Surrogate-model predictions

- rhombohedral lanthanum aluminum oxide (space group R-3c), molybdenum substitutional on aluminum adjacent to a cadmium substitutional on lanthanum: ML-HSE binding energy ((Cd_La–Mo_Al)²⁻ formed from Cd_La⁻ + Mo_Al⁻, > 0 is attractive) 0.18 eV